Estimates for ideal, clean interfaces

formula; theory; remark; ideal work of separation [J m⁻²]
Pm-3m YMg(110) on F-43m ZnSe(110); estimated r2SCAN+rVV10; this method failed a lab check: work of separation; 1.83